Cu$_3$Au(111) on top of pseudobrookite-structured Ta$_3$N$_5$(011) was studied in ML-r2SCAN+rVV10 with HSE06 band edges, where its n-type SBH equals 0.1 eV.

Within ML-r2SCAN+rVV10 with HSE06 band edges, NiAl(110) on TiO2(110) (brookite structure) is found to have an n-type SBH of 0.3 eV.

Within ML-r2SCAN+rVV10 with HSE06 band edges, Pd(001) on top of wurtzite-structured BeO(11−20) is found to have an n-type SBH of 5.6 eV.

In(101) on top of Si$_3$N$_4$(10−10) (β-silicon nitride type) was studied in ML-r2SCAN+rVV10 with HSE06 band edges, where its n-type SBH equals 3.4 eV.

Within ML-r2SCAN+rVV10 with HSE06 band edges, Hf(0001) on LiYF4(101) (scheelite structure) is found to have an n-type SBH of 3.2 eV.

Within ML-r2SCAN+rVV10 with HSE06 band edges, NiAl(110) on top of ilmenite-structured ZnTiO$_3$(0001) is found to have an n-type SBH of 1.3 eV.

La(111) on top of β-YF3-structured YF$_3$(111) was studied in ML-r2SCAN+rVV10 with HSE06 band edges, where its n-type SBH equals 2.7 eV.

Within ML-r2SCAN+rVV10 with HSE06 band edges, Sn(100) on top of litharge-structured SnO(001) is found to have an n-type SBH of -0.2 eV.

Sr(001) on top of wurtzite-structured ZnO(10−10) was studied in ML-r2SCAN+rVV10 with HSE06 band edges, where its n-type SBH equals -0.5 eV.

Cr(110) on CaSnO3(001) (orthorhombic perovskite structure) was studied in ML-r2SCAN+rVV10 with HSE06 band edges, where its n-type SBH equals 0.1 eV.

CuAu(101) on top of Si$_3$N$_4$(10−10) (β-silicon nitride type) was studied in ML-r2SCAN+rVV10 with HSE06 band edges, where its n-type SBH equals 3.9 eV.

Ta(110) on top of rock salt-structured MgO(001) was studied in ML-r2SCAN+rVV10 with HSE06 band edges, where its n-type SBH equals 2.7 eV.

Within ML-r2SCAN+rVV10 with HSE06 band edges, Pd(001) on ZnF2(100) (rutile structure) is found to have an n-type SBH of 1.9 eV.

Within ML-r2SCAN+rVV10 with HSE06 band edges, Re(0001) on top of rock salt-structured NaCl(110) is found to have an n-type SBH of 2.5 eV.

Within ML-r2SCAN+rVV10 with HSE06 band edges, In(101) on top of rock salt-structured BaO(110) is found to have an n-type SBH of 0.4 eV.

Within ML-r2SCAN+rVV10 with HSE06 band edges, Mo(110) on top of wurtzite-structured AlN(11−20) is found to have an n-type SBH of 2.7 eV.

Tl(0001) on ThO2(110) (fluorite structure) was studied in ML-r2SCAN+rVV10 with HSE06 band edges, where its n-type SBH equals 3.0 eV.

Within ML-r2SCAN+rVV10 with HSE06 band edges, Pd(001) on top of TiO$_2$(001) (brookite type) is found to have an n-type SBH of 1.0 eV.

Mo(110) on top of rock salt-structured BaO(110) was studied in ML-r2SCAN+rVV10 with HSE06 band edges, where its n-type SBH equals 0.0 eV.

Cd(0001) on top of thortveitite-structured Sc$_2$Si$_2$O$_7$(110) was studied in ML-r2SCAN+rVV10 with HSE06 band edges, where its n-type SBH equals 1.6 eV.

Within ML-r2SCAN+rVV10 with HSE06 band edges, TiN(001) on top of wolframite-structured MgWO$_4$(010) is found to have an n-type SBH of 0.3 eV.

TiN(001) on top of Al-terminated γ-LiAlO2-structured LiAlO$_2$(101) was studied in ML-r2SCAN+rVV10 with HSE06 band edges, where its n-type SBH equals 2.1 eV.

Within ML-r2SCAN+rVV10 with HSE06 band edges, Co(0001) on CaMoO4(001) (scheelite structure) is found to have an n-type SBH of 0.7 eV.

Within ML-r2SCAN+rVV10 with HSE06 band edges, AgMg(110) on SiO2(100) (rutile structure) is found to have an n-type SBH of 1.8 eV.

Within ML-r2SCAN+rVV10 with HSE06 band edges, Ir(001) on top of andalusite-structured Al$_2$SiO$_5$(001) is found to have an n-type SBH of 4.1 eV.

Rh(111) on top of Zr-terminated orthorhombic perovskite-structured CaZrO$_3$(010) was studied in ML-r2SCAN+rVV10 with HSE06 band edges, where its n-type SBH equals 2.7 eV.

Bi(0001) on LaAlO3(10−10) (rhombohedral perovskite structure) was studied in ML-r2SCAN+rVV10 with HSE06 band edges, where its n-type SBH equals 2.0 eV.

Within ML-r2SCAN+rVV10 with HSE06 band edges, Ni(111) on top of rutile-structured SnO$_2$(110) is found to have an n-type SBH of -0.1 eV.

Zn(0001) on top of Al$_2$O$_3$(100) (β-gallia type) was studied in ML-r2SCAN+rVV10 with HSE06 band edges, where its n-type SBH equals 2.7 eV.

Within ML-r2SCAN+rVV10 with HSE06 band edges, CuPd(110) on B2O3(01−11) (trigonal boria structure) is found to have an n-type SBH of 3.5 eV.

Within ML-r2SCAN+rVV10 with HSE06 band edges, Rh(001) on Al2SiO5(101) (andalusite structure) is found to have an n-type SBH of 3.2 eV.

CuAu(101) on ZnF2(100) (rutile structure) was studied in ML-r2SCAN+rVV10 with HSE06 band edges, where its n-type SBH equals 1.4 eV.